Estimates, from a fitted model

# ML-estimated heat of formation [eV/atom]; ML-estimated modulus of rigidity [GPa]
Br₂O₅ [P2₁/c, #14] is 0.03 11
YS2 is -2.00 42
PbOs2O6 is -1.13 56
ErTl₂Si₂Pt₃ is -0.66 40
NaAs is -0.40 13
Sr₃HgSnSeO₅ is -2.28 40
ZnTe₀.₉S₀.₁ is -0.64 24
PrFO is -4.16 58
Zr0.94Hf0.06N0.56 is -1.50 90
Ce₃In₀.₉₆V₀.₀₄O₀.₈₇ is -1.40 36
SnTe₂ is -0.21 14
Rh₂Zn is -0.20 71
LaIrNi₄ is -0.33 68
KOSN is -0.82 8
K₂Cr₂TeBr₁₂ is -1.02 6.8
BiS₀.₂₁Se₀.₇₉I is -0.36 12